Surrogate-model predictions

When Ta diffusing interstitially in zincblende GaAs in F-43m (q = +2) is calculated with ML-HSE, the migration barrier is 1.88 eV.